Estimated by a model fitted to DFT

1. α-quartz SiO2, As_O-As_Si complex: ML-HSE06 energy released by the reaction As_O(0) + As_Si(+1) → As_O–As_Si(+1) 1.75 eV
2. monoclinic Ga2O3, I_O-Zn_Ga complex: ML-predicted HSE06 (remark: shallow levels aren't counted) energy of the +1/0 transition above the valence band top 1.18 eV
3. baddeleyite (ZrO2), one Sr atom in place of a host Zr atom immediately neighbouring a single Fe atom replacing Zr: ML-estimated HSE06 binding energy (positive if they attract) (between neutral defects) 0.94 eV
4. theta-Al2O3, C on O's site next to interstitial Al: ML-predicted HSE06 (remark: shallow levels aren't counted) thermodynamic charge transition level (+1/0) from the valence band 5.59 eV
5. 4H-SiC, nearest-neighbor pair of Ta at a C site and substitutional Ge on the Si sublattice: estimated HSE06 pair binding energy (Ge_Si(0) + Ta_C(+2) → Ge_Si–Ta_C(+2)) 0.14 eV
6. monoclinic HfO2 (space group P21/c), C on O's site next to Re on Hf's site: ML-estimated HSE06 (remark: shallow levels aren't counted) E(+1/0) − E_VBM 2.97 eV
7. HfZrO4 (space group Pc), nearest-neighbour pair of the P_Hf substitutional defect and substitutional La on the Zr site, an ordered alloy: ML-predicted HSE06 Fermi-level-dependent binding energy at the conduction band's bottom 0.11 eV
8. Sc2O3 (space group Ia-3), vacancy-assisted Hf on Sc sites (with V_Sc) [-2], bixbyite: surrogate r2SCAN long-range migration barrier 3.15 eV
9. LiTaO3 (space group R3c), interstitial Ga, q = +1, rhombohedral: ML-predicted r2SCAN hopping barrier for long-range diffusion 1.02 eV
10. wurtzite GaN, first-neighbour pair formed by substitutional Ti on the Ga site and Fe on the Ga sublattice: surrogate HSE06 energy lowering upon pairing, Fe_Ga(0) + Ti_Ga(+1) → Fe_Ga–Ti_Ga(+1) 0.07 eV
11. SnO2 (space group P42/mnm), Fe in interstitial configuration in the +3 charge state, rutile: ML-predicted r2SCAN energy barrier for diffusion (excluding formation) 0.53 eV
12. ZrSiO4 (space group I41/amd), Mo on Zr's site next to a vacancy of Si: ML-estimated HSE06 (remark: shallow levels aren't counted) ε(+2/+1) above the valence band maximum 0.95 eV
13. sinoite (Si2N2O), Mn at a site normally held by Si and As at a site normally held by N on neighbouring sites: ML-HSE06 (remark: shallow levels aren't counted) E_C − ε(+2/+1) 6.22 eV
14. crystalline InGaZnO4, with Ga and Zn ordered in rows, Na_Zn substitutional defect next to Si occupying one Ga site: surrogate HSE06 (remark: shallow levels aren't counted) +1/0 thermodynamic level below the CBM 2.8 eV
15. ZB AsGa, substitutional W impurity at the Ga site paired with a vanadium interstitial: estimated hybrid DFT (HSE06) binding energy Eb (positive if bound) for W_Ga¹⁺ + vanadium_i¹⁺ ⇌ (W_Ga–vanadium_i)²⁺ 0.28 eV
16. diamond (C), Hf at a site normally held by C directly beside the Fe interstitial: ML-HSE06 neutral-state association energy 0.96 eV
17. Y2O3, B_int in the -1 charge state, bixbyite: estimated HSE06 long-range migration barrier 1.94 eV
18. zinc-blende CdTe (space group F-43m), complex of the Cl_Te substitutional defect and the Hf-on-Cd substitution at nearest-neighbour separation: surrogate HSE06 binding energy (Fermi level at the valence band's top) -0.61 eV
19. sphalerite (ZnS), C_S-N_i complex: surrogate HSE06 binding energy at E_F = the conduction band's bottom -1.11 eV
20. bulk hexagonal BN, Si substituting for N beside a Lu_B substitution: estimated HSE06 binding energy of the +3 complex 2.78 eV
21. tungstenite (WS2) (space group P63/mmc), extra, interstitial H atom beside a Sc atom occupying a W site: ML-estimated HSE06 energy lowering upon pairing, Sc_W(-2) + H_i(+1) → Sc_W–H_i(-1) 1.51 eV
22. WSe2 (space group P63/mmc), B on interstitial sites, q = -1, bulk 2H: estimated r2SCAN activation energy for migration 1.22 eV
23. tetragonal SrTiO3, nearest-neighbor pair of a C atom at an interstitial site and a Mg atom occupying a Ti site: ML-estimated HSE06 (remark: shallow levels aren't counted) energy of the -2/-3 transition above the valence band top 3.2 eV
24. germanium, nearest-neighbor pair of zinc at a germanium site and a zinc atom occupying a germanium site: ML-predicted HSE06 binding energy (positive if they attract) (Zn_Ge(-2) + Zn_Ge(-2) + 3 h⁺ → Zn_Ge–Zn_Ge(-1)) -0.11 eV
25. bixbyite In2O3, complex of chlorine on the oxygen site and phosphorus substituting for indium: surrogate HSE06 (remark: shallow levels aren't counted) location of ε(+3/+1) above the valence band edge 1.98 eV
26. rock-salt MgO, Te in place of one O atom paired with Ti on the Mg site: estimated HSE06 (remark: shallow levels aren't counted) transition level above valence band (+4/+2) 0.56 eV
27. cuprite Cu2O, single Mn interstitial with Be at a site normally held by Cu as its nearest neighbour: ML-predicted HSE06 binding energy (positive if they attract) (Be_Cu(+1) + Mn_i(0) → Be_Cu–Mn_i(+1)) 1.11 eV
28. β-Si3N4 (space group P63/m), vacancy of N next to a vacancy of Si: ML-HSE06 (remark: shallow levels aren't counted) transition level above valence band (+1/0) 0.93 eV
29. wurtzite AlN, Ar interstitial in the 0 charge state: estimated HSE06 long-range migration barrier 0.88 eV
30. SiGe, ordered as zinc blende (the real alloy is random), one Be atom in an interstitial position with one B atom in place of a host Si atom as its nearest neighbour: estimated HSE06 binding energy of the complex formed via B_Si(-1) + Be_i(+2) → B_Si–Be_i(+1) 0.97 eV
31. 2H-MoS2 (space group P63/mmc), complex of a single S atom replacing Mo and La substituting for Mo at nearest-neighbour separation: ML-predicted HSE06 pair binding energy at total charge 0 1.11 eV
32. cubic InP (space group F-43m), complex of W on the In sublattice and the Ge-on-In substitution at nearest-neighbour separation: ML-predicted HSE06 binding energy (positive if they attract) (Ge_In(+1) + W_In(+3) → Ge_In–W_In(+4)) -0.87 eV